Estimates, from a fitted model

Table. ML-estimated static dielectric constant.
Ca<sub>3</sub>MoO<sub>6</sub>: 18.4
Na5MnO6: 9.3
Lu2TiHfO7 (Fd-3m): 54
HfH4: 16.8
Be<sub>0.15</sub>Mg<sub>0.85</sub>O: 9.9
Zn<sub>0.82</sub>Fe<sub>0.18</sub>O: 9.4
Ba2PrVTe6 (C2/m): 18.9
NaH2SNO3: 5.3
SbAl<sub>2</sub>Ag<sub>3</sub>O<sub>7</sub>: 10.1
Cu<sub>5</sub>Br<sub>4</sub>Cl<sub>6</sub>: 6.5
Rb0.94Tl0.06TaO3 (Amm2): 342
SbH5: 6.4
ZrMgSb<sub>2</sub>O<sub>8</sub>: 14.6
Na<sub>10</sub>Ni<sub>6</sub>C<sub>4</sub>O<sub>17</sub>: 8.2
La3Dy3Fe2Sb4O21: 17.0
Cu<sub>0.9</sub>Co<sub>2.1</sub>O<sub>4</sub>: 12.2
InGe<sub>2</sub>HO<sub>6</sub>: 8.5
YTiPO6: 15.3
rhombohedral Ba<sub>3</sub>NdTa<sub>3</sub>O<sub>12</sub> (R-3m): 31.4
YNO<sub>3</sub>: 8.6
CsI<sub>0.99</sub>Br<sub>0.01</sub>: 6.4
La2NiSe4: 24.0
AgTa0.27Nb0.73O3: 275
BeYSiO<sub>4</sub>(OH): 9.1
monoclinic Cu<sub>3</sub>Se<sub>2</sub>Cl<sub>2</sub> (C2/m): 10.8
Lu<sub>3</sub>SbO<sub>7</sub>: 19.7
Gd<sub>3</sub>P<sub>7</sub>Sb: 20.0
KO<sub>3</sub>F: 5.7
GeTa<sub>2</sub>O<sub>6</sub>: 54
HoGdO<sub>3</sub>: 22.0
Cs6La2CuI14: 7.0
CsCl<sub>0.15</sub>Br<sub>0.85</sub>: 6.6